Surrogate-model predictions

surrogate r²SCAN+rVV10 run on matlockite-type BaHCl(001)/tetragonal SrAu2O4(112) finished: work of separation = 0.62 J/m²
surrogate r²SCAN+rVV10 run on cubic ZnSe(110)/C54 RuAl2(001) finished: work of separation = 1.13 J/m²
surrogate r²SCAN+rVV10 run on Pm-3n Nb3Pt(110) on Immm Nb3B4(101) finished: work of separation = 5.4 J/m²
surrogate r²SCAN+rVV10 run on trigonal Ti3O(0001)/hexagonal AgCoO2(0001) (remark: this method failed a lab check: work of separation) finished: work of separation = 2.99 J/m²